# Machine-learning estimates (not calculations)

ML-r2SCAN+U gives triclinic BaMgO(BO3) (space group P-1) (remark: without LO-TO splitting) a highest Γ-point phonon frequency of 1410 cm⁻¹.
ML-r2SCAN+rVV10 on a learned potential's paths gives interstitial Ge (Ge(i)) diffusion in trigonal GeGa4Se7 (space group P-3m1) (ion charge: 2, path: the easiest) a migration energy of 0.79 eV.
ML-r2SCAN+rVV10 gives tetragonal Tl3SrZrTe4I (space group P4_1) (temperature: 300) a direction-averaged phonon thermal conductivity of the isotopically pure crystal at room temperature from the Boltzmann transport equation with r2SCAN of 0.304 W/(m·K).
ML-r2SCAN predicts that orthorhombic CsUTaO6 (space group Imma) has an electronic contribution to the dielectric constant from r2SCAN of 4.40.
ML-r2SCAN+rVV10 with HSE06 band edges gives Ir(111) on Al2SiO5(101) (andalusite structure) a Schottky barrier Φn of 3.40 eV.
ML-r2SCAN+U predicts that rhombohedral Ag3CdF8 (space group R-3) (remark: without LO-TO splitting) has a highest Γ-point phonon frequency of 468 cm⁻¹.
ML-r2SCAN predicts that amorphous SiO2/HfO2 with an oxide layer of 75% Pr and 25% Sc (remark: a learned potential made the glass; this method failed a lab check; the HfO2 is largely crystalline) has a threshold voltage shift of -0.518 V.
ML-HSE06+SOC gives the interface of Hg0.3125Mg0.6875S0.5Te0.5 with In0.25Al0.375Ga0.375As, strained to InAs (001) (remark: this method failed a lab check) a valence-band edge of Hg0.3125Mg0.6875S0.5Te0.5 above that of In0.25Al0.375Ga0.375As of -0.68 eV.
ML-r2SCAN+U gives V5Se3O7 (space group P21/c) a B0 of 84 GPa.
ML-r2SCAN predicts that tetragonal Ba7CaGaAgPt2 (space group P4/mbm) has a plasma frequency of 1.88 eV.
ML-HSE06 gives triclinic Ba3Al4O9 (space group P-1) an estimated energy gap of 5.35 eV.
ML-r2SCAN+U gives the (001) face of monoclinic NaCu7W2C2O10 (space group P2_1) an ionisation energy of 4.47 eV.
ML-r2SCAN+rVV10 predicts that amorphous Pb–Nb–La–O (14.5 at.% Pb, 14.5 at.% Nb, 8.2 at.% La and 62.9 at.% O) (remark: a learned potential made the glass) has a ρ of 6.44 g/cc.
ML-r2SCAN with HSE06's shift gives amorphous Al–Zr–Hf–O (20.6 at.% Al, 11.8 at.% Zr, 4.4 at.% Hf and 63.2 at.% O) (remark: a learned potential made the glass; this method failed a lab check) an estimated Tauc gap of 5.47 eV.
ML-r2SCAN+U+rVV10 gives CsAgMnCl4 (space group P21/m) an E_f of -1.52 eV atom⁻¹.
ML-HSE06 gives triclinic K3Ag3Bi25O41 (space group P-1) an electronic dielectric constant of 5.31.
ML-r2SCAN+rVV10 with HSE06 band edges gives monolayer WS2 on Ag(110) (remark: this method failed a lab check) a Schottky barrier Φn of 0.39 eV.
ML-r2SCAN predicts that amorphous Ba–La–Al–O (38.1 at.% Ba, 7.1 at.% La, 2.4 at.% Al and 52.4 at.% O) (remark: a learned potential made the glass) has a low-frequency dielectric constant of 18.5.
ML-r2SCAN gives the (103) surface of Zr3Ag (space group P4/mmm) a surface energy γ of 1.68 J/m2.
ML-r2SCAN+rVV10 gives monoclinic C2H2O4·2H2O (space group P2_1/c) an electron band mass of 4.5 mₑ.
ML-r2SCAN+rVV10 with HSE06 band edges predicts that Ru (0001)/RuAs2 (010) (remark: this method failed a lab check) has a Schottky barrier Φn of -0.05 eV.
ML-r2SCAN predicts that the (010) face of orthorhombic MnPd3Cu4 (space group Immm) has a workfunction of 4.64 eV.
ML-RPBE predicts that the (121) face of orthorhombic Cr5Rh6Si (space group Immm) has an energy of adsorption of OH (GGA-RPBE) of -0.79 eV.
ML-r2SCAN predicts that SrZrSO6 (space group P-31c) has a static dielectric constant of 12.9.
ML-PBEsol predicts that monoclinic MgCrCo2P2 (space group P2_1/m) has a B0 of 186 GPa.
ML-r2SCAN+U predicts that the (001) surface of CoNb2O6 (space group C2/m) has a surface energy γ of 0.79 J/m2.
ML-r2SCAN+U predicts that orthorhombic MnAl2WO8 (space group Cmmm) (remark: without LO-TO splitting) has a highest Γ-point phonon frequency of 888 cm⁻¹.
ML-r2SCAN with HSE06 band edges predicts that Hf4CuSi4 deposited on AlGaN2 (0001) (remark: this method failed a lab check) has a Schottky barrier Φn of 1.06 eV.
ML-r2SCAN+rVV10 gives amorphous Si50Hf30Al17Sr3 oxynitride with 36% N (remark: a learned potential made the glass) a ρ of 5.11 g/cc.
ML-rev-vdW-DF2 gives monoclinic BaSr2I6 (space group C2/c) an estimated energy gap of 3.53 eV.
ML-HSE06+SOC predicts that In0.0625Ga0.9375As/Al0.3125Ga0.6875Sb on In0.3125Al0.6875P(001) (remark: this method failed a lab check) has a conduction-band edge of Al0.3125Ga0.6875Sb above that of In0.0625Ga0.9375As of 0.09 eV.
ML-r2SCAN predicts that a neutral Ag-site vacancy in orthorhombic MgAg7Zn5 (space group Imm2) (Ag-rich) has a defect formation energy of 0.57 eV.